Output of a DFT surrogate

With ML-r2SCAN meta-GGA, we obtain for amorphous Ga57In30Zn13 oxide (remark: a learned potential made the glass) a static dielectric constant of 13.1.

Calculations on Al$_{24.8}$Si$_{14}$O$_{53.2}$N$_8$ glass with ML-r2SCAN meta-GGA (remark: a learned potential made the glass) yield a static dielectric constant of 7.36.